These calculated values have been blurred a little, so none is exact.

For a system consisting of zinc-blende BN(100) on MgSe(100), the approximate r²SCAN+rVV10 with HSE06 band edges valence band offset ΔEv (positive if lower in the substrate) is -3.3 eV.
The metastable E(-1/-2) - E_VBM for V_Al-Be_Al in cubic AlAs (remark: Be_Al–v_Al can rearrange into a lower defect), according to approximate HSE06, is about 0.7 eV.
If approximate HSE06 is used for As on N's site next to C on N's site in wurtzite GaN (P63mc), the resulting E(+2/+1) - E_VBM is about 0.11 eV.
Density functional theory with approximate HSE06 puts the Eb ((C_O–C_O)^{+8} formed from C_O^{+4} + C_O^{+4}, positive means attraction) for C on O's site next to C on O's site in monoclinic ZrO2 (P21/c) (remark: C_O–C_O(+8) has rearranged away from the named sites; C_O–C_O(+8) may not be converged; the host may rearrange around C_O(+4); a level of C_O–C_O may be missing) at about -0.6 eV.
For Bi incorporated on Ge or Si sites at the boundary between the Si0.75Ge0.25 layer and the underlying Si(001) (1.69×10¹⁴/cm²) (remark: the alloy is an ordered stand-in), approximate HSE06 gives the impurity energy at the interface relative to the Si interior as about -0.01 eV.
The approximate r2SCAN result for the activation energy for diffusion (Ea) of Ti migration by the vacancy mechanism in Nb (Im-3m, bcc, on Nb's site, paired with a vacancy of Nb) is 2.91 eV.
This section concerns substitutional Se on Si site 2 (2 Ti and 3 Si neighbors) in layer 2 of the a-Ti0.50Si0.50/Si interface (sample 14), whose segregation energy E_seg from the bulk in approximate HSE06+SOC is -1.8 eV.
Approximate r2SCAN | Mn in Ta at 400 K | free energy of solute segregation to grain boundaries | about -0.67 eV
System: N_O-C_O in ferroelectric orthorhombic HfO2; functional: approximate HSE06; Eb (neutral pair from neutral constituents, positive means attraction): 2.9 eV.
Using approximate HSE06, we find that the Eb (Fermi level at the conduction band minimum, positive means attraction) for V_Si-V_O in hafnon (HfSiO4) (remark: the host may rearrange around v_O–v_Si(-4); v_O–v_Si(-4) may not be converged; v_O–v_Si can rearrange into a lower defect; some electrons of v_O(-3) may be the host's own; v_Si(-4) may not be converged; v_Si can rearrange into a lower defect) is -2.92 eV.
For V_Ti-V_O in rutile TiO2 (remark: sensitive to the host's soft mode), the lowest obtained energy ΔE_min at 4.57 Å defect spacing and charge -2, measured from the closest-pair configuration at the approximate r2SCAN level of theory is about 1.2 eV.
